ML-r2SCAN+rVV10 gives a-Zn0.68La0.32O0.773N0.258 (remark: a learned potential made the glass) an average bond distance of 2.219 Å. ML-r2SCAN+rVV10 gives amorphous Si44Ti30Zr26 oxide (remark: a learned potential made the glass) an average bond distance of 1.865 Å. ML-r2SCAN+rVV10 gives a-In25Te45Se30 (remark: a learned potential made the glass) an average bond distance of 2.765 Å. ML-r2SCAN+rVV10 predicts that amorphous 58.7La2O3·20.6BaO·15.9ZrO2·4.8SiO2 (remark: a learned potential made the glass) has an average bond distance of 2.450 Å. ML-r2SCAN+rVV10 predicts that a-Ge37Te24S39 (remark: a learned potential made the glass) has an average bond distance of 2.407 Å. ML-r2SCAN+rVV10 gives amorphous 48.5Al2O3·46.2HfO2·5.4Y2O3 (remark: a learned potential made the glass) an average bond distance of 1.961 Å. ML-r2SCAN+rVV10 predicts that amorphous Si50As23Sb2Se25 (remark: a learned potential made the glass) has an average bond distance of 2.372 Å. ML-r2SCAN+rVV10 gives amorphous Si72H10N10O8 at 2.040 g/cm³ (remark: a learned potential made the glass) an average bond distance of 2.199 Å. ML-r2SCAN+rVV10 predicts that amorphous 55Bi2O3·45TiO2 (remark: a learned potential made the glass) has an average bond distance of 2.199 Å. ML-DFT-r2SCAN predicts that amorphous Fe86B6Si8 (remark: a learned potential made the glass) has an average bond distance of 2.549 Å. ML-r2SCAN+rVV10 gives a-Si0.58Y0.23Ca0.19O0.727N0.645 (remark: a learned potential made the glass) an average bond distance of 2.071 Å. ML-DFT-r2SCAN gives Co63Ta9B28 amorphous alloy (remark: a learned potential made the glass) an average bond distance of 2.403 Å. ML-DFT-r2SCAN gives Co52Ta30P18 amorphous alloy (remark: a learned potential made the glass) an average bond distance of 2.616 Å. ML-r2SCAN+rVV10 predicts that amorphous Nb53B30Na11Ti6 oxide (remark: a learned potential made the glass) has an average bond distance of 1.903 Å. ML-r2SCAN+rVV10 predicts that amorphous 74.9SiO2·15.4TeO2·7.2ZrO2·2.6Y2O3 (remark: a learned potential made the glass) has an average bond distance of 1.747 Å. ML-r2SCAN+rVV10 predicts that amorphous 69.1GeO2·27.8ZrO2·3.1Ga2O3 (remark: a learned potential made the glass) has an average bond distance of 1.895 Å.